Predictions of a model fitted to DFT for real and hypothetical materials (not simulated directly)

ML-r2SCAN with HSE06 band edges run on Sc2HfO5 (scandium hafnium oxide) (space group P-1), B dopant on a Hf site (B_Hf) (remark: further charges may be stable) finished: transition level above valence band (0/-1) = 1.3 eV
ML-r2SCAN with HSE06 band edges run on CuGa2AsS2 (space group I-4m2), B on As's site (remark: further charges may be stable) finished: transition level above valence band (0/-1) = 0.2 eV
ML-DD-RSH-CAM run on BeSi7N10 (space group Pc), N-on-Si antisite defect (N_Si) (remark: further charges may be stable) finished: transition level above valence band (0/-1) = 3.5 eV
ML-r2SCAN with HSE06 band edges run on MgGa2GeC4 (space group I-42m), Ge vacancy defect (Vac_Ge) (remark: further charges may be stable) finished: transition level above valence band (0/-1) = 1.4 eV